the hexagonal Ti2IrZn3(0001) surface [P6_3/mmc, #194] was studied in ML-r²SCAN, where its E_ads of OH (r2SCAN) equals -1.69 eV. the orthorhombic Nb3Co4SiB4(2 0 1) surface [Cmmm, #65] was studied in an ML model of the study of adsorption in HSE06+D4 (starting from r2SCAN's structures), where its F adsorption energy (HSE06+D4) equals -1.70 eV. Within an ML model of the study of adsorption in HSE06 (starting from r2SCAN+rVV10's structures), the (01-18) surface of Sr2SbBr [R-3m] is found to have an energy of adsorption of CO from the Heyd–Scuseria–Ernzerhof (HSE06) functional of -0.31 eV. the tetragonal La5Zn2Bi(2 1 3) surface [I4/mcm, #140] was studied in ML-RPBE, where its OH adsorption energy using the revised PBE functional of Hammer, Hansen and Nørskov equals -2.23 eV. The (010) surface of In4SeS3 [Pmn21] was studied in ML-RPBE, where its adsorption energy of atomic hydrogen at the GGA-RPBE level equals 0.60 eV. Within an ML model of the study of adsorption in HSE06+D4 (starting from r2SCAN's structures), the cubic Ge3As4(1 0 0) surface [P-43m, #215] is found to have a S adsorption energy (HSE06+D4) of -0.19 eV. The (11-20) surface of Ni5Co2S7 [P-6m2] was studied in ML-r²SCAN, where its E_ads(F) from r2SCAN equals -0.09 eV. the trigonal Zn18Co8Cu2Ag5(0001) surface [P-31m, #162] was studied in ML-r²SCAN, where its E_ads of NH3 (r2SCAN) equals -0.62 eV. The (001) surface of Cu2MgTiS4 [Pmn21] was studied in an ML model of the study of adsorption in HSE06 (starting from r2SCAN's structures), where its DFT-HSE06 adsorption energy of atomic oxygen equals 1.71 eV. the orthorhombic TmO4Sb2(4 1 0) surface [Pnma, #62] was studied in ML-RPBE, where its CO adsorption energy using the revised PBE functional of Hammer, Hansen and Nørskov equals -0.30 eV. Within an ML model of the study of adsorption in HSE06+D4 (starting from r2SCAN's structures), the hexagonal V3GaB8(11-24) surface [P6/mmm, #191] is found to have an adsorption energy E_ads of CO calculated using HSE06 with the D4 dispersion correction of -1.68 eV. the orthorhombic CaCo5As3(0 1 0) surface [Cmcm, #63] was studied in an ML model of the study of adsorption in HSE06+D4 (starting from r2SCAN+rVV10's structures), where its S adsorption energy (HSE06+D4) equals -1.97 eV.